Surrogate-model predictions

[estimated r²SCAN+rVV10] film of antiperovskite Ti3AlN(110) on antiperovskite Sr3BiN(110) (remark: this method failed a lab check: work of separation): interfacial work of separation = 1.9 J m⁻²
[estimated r²SCAN+rVV10] film of orthorhombic CaAg(010) on rhombohedral AlF3(10-14) (remark: this method failed a lab check: work of separation): interfacial work of separation = 0.91 J m⁻²